Output of a DFT surrogate for materials that may not exist (not first-principles results):

Be2GeO4 (space group Pnma); ML-r2SCAN+rVV10 shifted to the HSE06 gap; n (E ∥ c, λ = 589 nm): 1.74
LaCrF<sub>6</sub> (space group R-3m, #166); ML-r2SCAN+U shifted to the HSE06 gap; n (E ∥ c, λ = 589 nm): 1.63
Ca<sub>2</sub>Mg<sub>2</sub>O<sub>2</sub>TeSe (space group P3m1, #156); ML-r2SCAN shifted to the HSE06 gap with spin–orbit coupling; n (E ∥ c, λ = 589 nm): 2.26
Sr7HfN6 (space group Ibam); ML-r2SCAN shifted to the HSE06 gap; n (E ∥ c, λ = 589 nm): 2.60
Cs<sub>2</sub>RbNbPo<sub>4</sub> (space group Cmmm, #65); ML-r2SCAN+rVV10 shifted to the HSE06 gap; n (E ∥ c, λ = 589 nm): 3.03
Lu(ClO<sub>4</sub>)<sub>3</sub>·3H<sub>2</sub>O (space group P-1, #2); ML-r2SCAN+rVV10 shifted to the HSE06 gap; n (E ∥ c, λ = 589 nm): 1.59
Y2MgZrO6 (space group R-3); ML-r2SCAN shifted to the HSE06 gap; n (E ∥ c, λ = 589 nm): 1.98
Ba<sub>2</sub>YCr<sub>3</sub>O<sub>7</sub> (space group Pmmm, #47); ML-r2SCAN+U shifted to the HSE06 gap; n (E ∥ c, λ = 589 nm): 2.47
KZnScF<sub>6</sub> (space group Cmcm, #63); ML-r2SCAN shifted to the HSE06 gap; n (E ∥ c, λ = 589 nm): 1.44
MgZrRh2Bi2 (space group P-1); ML-r2SCAN shifted to the HSE06 gap; n (E ∥ c, λ = 589 nm): 4.49
LaAgMgF<sub>6</sub> (space group P4<sub>2</sub>nm, #102); ML-r2SCAN shifted to the HSE06 gap; n (E ∥ c, λ = 589 nm): 1.52
CeTh4O10 (space group R-3m); ML-r2SCAN shifted to the HSE06 gap; n (E ∥ c, λ = 589 nm): 2.20